Crystal; Symmetry; System; Method; Remark; Result
Pt5Ga3/Si(111) contact; -; -; ML-r2SCAN with HSE06 band edges; this method failed a lab check; barrier height Φ_Bn 0.74 eV
Fr2NaMoF6 (francium sodium molybdenum fluoride); Fm-3m; -; ML-r2SCAN+U; -; ΔE_f -2.99 eV per atom
largely disordered NbTi on a HfO2 substrate, interfacial oxygen 2 nm⁻²; -; -; ML-r2SCAN meta-GGA; a learned potential made the glass; W_sep (unrelaxed) 3.76 J m⁻²
Tl2BiScSe4; R-3m; (01-18) surface; ML-r2SCAN meta-GGA; -; ionization energy 4.75 eV